# Output of a DFT surrogate for known or invented materials

## VBO4 (space group P2/c), interstitial Cl
an ML model of the study of a defect (r2SCAN, against HSE06's band edges) results
remark: further charges may be stable
formation energy of the defect with the Fermi level at mid-gap, under growth conditions that favour it: 3.27 eV

## Cu2CdSiMgS3 (space group Cm), Mg vacancy, in the growth that favours it most
ML-r2SCAN with HSE06 band edges results
remark: further charges may be stable
ΔH_f (E_F = E_VBM + E_g/2): 0.86 eV

## Sr2AsN2F (space group Pnma, no. 62), Li replacing Sr (Li_Sr), at the chemical potential limit most favorable to the defect
ML-r2SCAN with HSE06 band edges results
remark: further charges may be stable
ΔH_f (E_F = E_VBM + E_g/2): 1.49 eV

## Bi25GaO39 (space group P1), Si on Ga's site, in the growth that favours it most
ML-r2SCAN with HSE06 band edges results
remark: further charges may be stable
ΔH_f (E_F = E_VBM + E_g/2): -0.33 eV

## BeAu2SiSe4 (space group I222, no. 23), Be-site vacancy (V_Be), at the chemical potential limit most favorable to the defect
ML-r2SCAN with HSE06 band edges results
remark: further charges may be stable
ΔH_f (E_F = E_VBM + E_g/2): 0.04 eV

## trigonal K2GeF6, Ba replacing K (Ba_K), at the chemical potential limit most favorable to the defect
ML-r2SCAN with HSE06 band edges results
remark: further charges may be stable
ΔH_f (E_F = E_VBM + E_g/2): -0.92 eV

## K2Ag2SiS4 (space group Fddd, no. 70), Al replacing Ag (Al_Ag), at the chemical potential limit most favorable to the defect
ML-r2SCAN with HSE06 band edges results
remark: further charges may be stable
ΔH_f (E_F = E_VBM + E_g/2): 2.36 eV

## Li4ThBi2Te (space group R-3m), Te vacancy, in the growth that favours it most
ML-r2SCAN with HSE06 band edges results
remark: further charges may be stable
ΔH_f (E_F = E_VBM + E_g/2): 1.16 eV

## Sr2MgBiSb (space group Cmc2_1, no. 36), Er replacing Bi (Er_Bi), at the chemical potential limit most favorable to the defect
ML-r2SCAN+rVV10 with HSE06 band edges results
remark: further charges may be stable
ΔH_f (E_F = E_VBM + E_g/2): 2.51 eV

## HgTa2O6 (space group Pbcn, no. 60), interstitial O (O_i), at the chemical potential limit most favorable to the defect
ML-r2SCAN with HSE06 band edges results
remark: further charges may be stable
ΔH_f (E_F = E_VBM + E_g/2): 2.63 eV

## stannite-type Cu2MgSnSe4, Mg antisite on the Cu site (Mg_Cu), at the chemical potential limit most favorable to the defect
ML-r2SCAN with HSE06 band edges results
remark: further charges may be stable
ΔH_f (E_F = E_VBM + E_g/2): 0.25 eV

## C9H14N2O2S (space group P-1, no. 2), O-site vacancy (V_O), at the chemical potential limit most favorable to the defect
ML-r2SCAN with HSE06 band edges results
remark: further charges may be stable
ΔH_f (E_F = E_VBM + E_g/2): 0.46 eV

## Ba2Zr3O8 (space group C2/m, no. 12), interstitial Zr (Zr_i), at the chemical potential limit most favorable to the defect
ML-r2SCAN with HSE06 band edges results
remark: further charges may be stable
ΔH_f (E_F = E_VBM + E_g/2): -2.38 eV

## Cu2InAlSe2S2 (space group C2, no. 5), In-site vacancy (V_In), at the chemical potential limit most favorable to the defect
ML-r2SCAN with HSE06 band edges results
remark: further charges may be stable
ΔH_f (E_F = E_VBM + E_g/2): 2.03 eV

## ordered In0.75Ga0.25P (space group P-43m, no. 215), H in an interstitial position (H_i), at the chemical potential limit most favorable to the defect
ML-r2SCAN with HSE06 band edges results
remark: further charges may be stable
ΔH_f (E_F = E_VBM + E_g/2): 1.61 eV

## ordered Sn0.75Ge0.25O2 (space group Immm, no. 71), Co in an interstitial position (Co_i)
an ML model of the study of a defect (r2SCAN, against HSE06's band edges) results
remark: further charges may be stable
formation energy of the defect with the Fermi level at mid-gap, under growth conditions that favour it: -0.44 eV

## LiAlS2 (space group Pna2_1, no. 33), As replacing S (As_S)
an ML model of the study of a defect (r2SCAN, against HSE06's band edges) results
remark: further charges may be stable
formation energy of the defect with the Fermi level at mid-gap, under growth conditions that favour it: 1.21 eV

## AsP2 (space group P2_1, no. 4), C replacing As (C_As)
an ML model of the study of a defect (r2SCAN+rVV10, against HSE06's band edges) results
remark: further charges may be stable
formation energy of the defect with the Fermi level at mid-gap, under growth conditions that favour it: 2.12 eV

## Ba2TmTaO6 (space group Fm-3m, no. 225), Tm-site vacancy (V_Tm), at the chemical potential limit most favorable to the defect
ML-r2SCAN with HSE06 band edges results
remark: further charges may be stable
ΔH_f (E_F = E_VBM + E_g/2): 0.12 eV

## Mg2GaSbN4 (space group Pmn2_1, no. 31), Ni replacing Ga (Ni_Ga)
an ML model of the study of a defect (r2SCAN, against HSE06's band edges) results
remark: further charges may be stable
formation energy of the defect with the Fermi level at mid-gap, under growth conditions that favour it: 2.49 eV

## Zn2AuSbO6 (space group Pbam, no. 55), interstitial Sb (Sb_i), at the chemical potential limit most favorable to the defect
ML-r2SCAN with HSE06 band edges results
remark: further charges may be stable
ΔH_f (E_F = E_VBM + E_g/2): 4.53 eV

## BaF2 (space group Fm-3m, no. 225), Rb replacing Ba (Rb_Ba), at the chemical potential limit most favorable to the defect
ML-r2SCAN with HSE06 band edges results
remark: further charges may be stable
ΔH_f (E_F = E_VBM + E_g/2): -1.43 eV

## Cu6Zn3Sn3Se4S8 (space group Cm, no. 8), Cr replacing Cu (Cr_Cu)
an ML model of the study of a defect (r2SCAN, against HSE06's band edges) results
remark: further charges may be stable
formation energy of the defect with the Fermi level at mid-gap, under growth conditions that favour it: 1.55 eV

## Y3Au3Sb4 (space group I-43d, no. 220), C replacing Sb (C_Sb), at the chemical potential limit most favorable to the defect
ML-r2SCAN with HSE06 band edges results
remark: further charges may be stable
ΔH_f (E_F = E_VBM + E_g/2): 4.24 eV